compound; theory; unrelaxed work of separation [J/m²]
Pt(111)/1L TiS3 junction; ML-r²SCAN+rVV10; 1.56
monolayer α-In2Se3 (octahedral In down) on PdTe2; ML-r²SCAN+rVV10; 0.33